The (0001) surface of PtAuSn2 (P-3m1) was studied in ML-r²SCAN, where its electron work function equals 4.39 eV. the InxGa1−xSb (x = 0.9375)/InxGa1−xSb (x = 0.75) interface (substrate: GaSb(001)) was studied in ML-HSE06+SOC (remark: this method failed a lab check), where its conduction band discontinuity ΔEc (positive if higher in the second layer) equals -0.01 eV. the Y0.5Bi0.5Al0.5Lu0.5O3/CaSnO3 interface (substrate: LSAT(001)) was studied in an ML model of a dielectric-dependent hybrid+SOC (remark: this method failed a lab check), where its valence band discontinuity ΔEv (positive if higher in the first layer) equals 2.03 eV. Within ML-r2SCAN+rVV10 with HSE06 band edges, Ba (110) bonded to β-NaFeO2-type MgSiN2 (100) is found to have an n-type SBH of 2.64 eV. Within ML-r2SCAN+rVV10, Cd(0001) on LiF(001) (rock salt structure) (remark: this method failed a lab check) is found to have an interfacial cleavage energy of 0.29 J/m². Within ML-r2SCAN with HSE06 band edges, N on P's site in CaIn2P2 (P63/mmc) (remark: further charges may be stable) is found to have a trap level Et − Ev (0/−) of 1.09 eV. Within ML-r²SCAN, KTa4ZnSn2Ru3 (Fdd2) is found to have a shear modulus G of 33.5 GPa. Within ML-r2SCAN+rVV10, SrSc2TiS6 (P-31m) is found to have a formation energy per atom of -2.04 eV atom⁻¹.